1. La5Ag6Sb7 in P42nm, (100) surface: ML-DFT (r2SCAN) r2SCAN-calculated hydrogen adsorption energy ΔE_H -0.21 eV
2. magnesium aluminium oxide in Fd-3m, (110) facet: an ML model of the study of adsorption in HSE06 (starting from r2SCAN's structures) ΔE_ads(OH) at the HSE06 level 0.84 eV
3. TiNbN in Pmmn, (001) facet: an ML model of the study of adsorption in HSE06+D4 (starting from r2SCAN's structures) H adsorption energy (HSE06+D4) -0.05 eV
4. CoBe in Pm-3m, (111) facet: ML-RPBE ΔE_ads(OH) at the RPBE level -0.70 eV
5. CaRhGaGe2 in I-4m2, (112) facet: an ML model of the study of adsorption in HSE06 (starting from r2SCAN's structures) ΔE_H* (HSE06) -0.32 eV
6. Zn3CdTe4 in P-43m, (100) facet: ML-RPBE RPBE ΔE_ads(*H) 1.56 eV
7. YCu6O8 in Fm-3m, (111) facet: ML-DFT (r2SCAN) r2SCAN-calculated oxygen adsorption energy ΔE_O 2.70 eV
8. Ga7Ge2 in Amm2, (010) facet: ML-DFT (r2SCAN) r2SCAN-calculated oxygen adsorption energy ΔE_O -0.11 eV
9. Cr3Ni in Cmmm, (010) facet: an ML model of the study of adsorption in HSE06+D4 (starting from r2SCAN's structures) E_ads of CO (HSE06+D4) -2.46 eV
10. Y3Mg14Ag15Au7 in Imm2, (010) surface: ML-DFT (r2SCAN) r2SCAN-calculated sulfur adsorption energy ΔE_S -2.31 eV
11. MnZn3 in Pm-3m, (111) facet: ML-DFT (r2SCAN) r2SCAN-calculated hydrogen adsorption energy ΔE_H -0.13 eV
12. HfCoGa in Cmcm, (130) facet: ML-DFT (r2SCAN) r2SCAN-calculated oxygen adsorption energy ΔE_O -2.24 eV
13. Cr2InTe4 in R-3m, (0001) facet: ML-RPBE RPBE ΔE_ads(*H) 0.68 eV
14. TiNbCu in P4/nmm, (001) facet: ML-DFT (r2SCAN) r2SCAN-calculated hydrogen adsorption energy ΔE_H -0.88 eV
15. UCoP2 in P4/nmm, (102) surface: an ML model of the study of adsorption in HSE06+D4 (starting from r2SCAN+rVV10's structures) H adsorption energy (HSE06+D4) -0.65 eV
16. Ti2ReNi in P4/mmm, (001) surface: an ML model of the study of adsorption in HSE06 (starting from r2SCAN's structures) ΔE_H* (HSE06) -0.88 eV